{"compound": "Y2PdGe", "space_group": "Fm-3m", "method": "ML-r2SCAN+rVV10", "elastic shear modulus [GPa]": 31.8}
{"compound": "VRh3 on BeTe(001)", "method": "ML-r2SCAN", "interfacial energy [J m⁻²]": 0.85}
{"compound": "Sm2Al6O13", "space_group": "No. 120", "method": "ML-PBEsol+U", "remark": "without LO-TO splitting", "maximum zone-center phonon frequency (no LO-TO splitting) [cm^-1]": 917}
{"compound": "Ga2SnS", "space_group": "No. 122", "method": "ML-r2SCAN+rVV10", "isotopically pure average lattice thermal conductivity at 300 K (r2SCAN, BTE) [W/m-K]": 6.6}
{"compound": "Pd(100)/antimonene monolayer contact", "method": "ML-r2SCAN+rVV10 with HSE06 band edges", "remark": "this method failed a lab check", "n-type Schottky barrier [eV]": 1.02}
{"compound": "LaSn3 on c-BN(110)", "method": "ML-r2SCAN", "interfacial energy [J m⁻²]": 2.92}
{"compound": "(001)-oriented Ti4Hg2Pt3 surface", "space_group": "No. 139", "method": "an ML model of the study of adsorption in HSE06 (starting from r2SCAN's structures)", "E_ads(S) from HSE06 [eV]": 0.26}
{"compound": "Li3Hf2ZnSi2", "space_group": "No. 11", "method": "ML-PBEsol", "E_f [eV atom⁻¹]": -0.39}